Surrogate-model predictions

Crystal	Space group	System	Functional	Remark	Result
bixbyite Y2O3	-	complex of Li replacing an Y atom and an extra, interstitial Ni atom	ML-HSE06	shallow levels aren't counted	-1/-2 thermodynamic level (from VBM) 3.93 eV
β-Ga2O3	-	nearest-neighbor pair of substitutional molybdenum on the gallium sublattice and a hafnium atom occupying a gallium site	surrogate HSE06	shallow levels aren't counted	transition level above valence band (+2/+1) 2.75 eV
θ-Al2O3	-	F at an interstitial site paired with one Cu atom in an interstitial position at nearest-neighbour distance	ML-estimated HSE06	shallow levels aren't counted	(0/-2) level measured from the valence band maximum 6.41 eV
α-quartz GeO2	P3121	Mg at a Ge site next to P in place of one Ge atom	estimated HSE06	shallow levels aren't counted	+2/+1 charge-state transition energy above the VBM 0.33 eV
ZB gallium(III) arsenide	-	vanadium interstitial complexed with substitutional tin on the gallium site	ML-HSE06	shallow levels aren't counted	transition level ε(2+/3+) measured from the VBM 0.07 eV
zinc-blende InP	-	nearest-neighbour pair of Hf substituting for In and As at a site normally held by In	surrogate HSE06	shallow levels aren't counted	+3/+2 charge-state transition energy above the VBM 0.28 eV
monoclinic HfO2	P21/c	Li on Hf's site next to Na on Hf's site	surrogate HSE06	shallow levels aren't counted	(0/-1) level measured from the valence band maximum 0.94 eV
α-GaN	-	complex of F at a N site and interstitial Cl	ML-HSE06	shallow levels aren't counted	transition level above valence band (+3/+1) 0.8 eV
2H-AlN	-	substitutional Sc on the Al sublattice next to a W_Al substitution	ML-HSE06	shallow levels aren't counted	transition level above valence band (+3/+2) 1.53 eV
HfZrO4	Pc	complex of substitutional W on the Hf sublattice and a missing Zr atom, an ordered alloy	estimated HSE06	shallow levels aren't counted	thermodynamic charge transition level (+2/+1) from the valence band 0.97 eV
bulk 2H-WS2	-	nearest-neighbor pair of substitutional copper on the tungsten sublattice and carbon in place of one sulfur atom	surrogate HSE06	shallow levels aren't counted	transition level above valence band (-2/-3) 1.43 eV
zinc-blende SiGe	F-43m	1NN complex of substitutional Ni on the Ge site with Ba occupying one Si site, an ordered alloy	ML-estimated HSE06	shallow levels aren't counted	0/-1 level relative to the VBM 0.58 eV
2H-MoS2	P63/mmc	Ti on Mo's site next to Y on Mo's site	ML-predicted HSE06	shallow levels aren't counted	ε(-2/-3) − E_V 1.25 eV
rock-salt MgO	-	nearest-neighbor pair of interstitial potassium and scandium substituting for magnesium	ML-predicted HSE06	shallow levels aren't counted	energy of the +1/0 transition above the valence band top 6.17 eV
InGaZnO4	P2/m	vacancy left by a missing Ga atom and As at a site normally held by Zn on neighbouring sites, an ordered alloy	estimated HSE06	shallow levels aren't counted	ε(0/-1) referenced to the valence band edge 2.72 eV
4H-SiC	P63mc	substitutional Sb on the Si site next to F at a site normally held by C	ML-HSE06	shallow levels aren't counted	transition level above valence band (+2/+1) 2.04 eV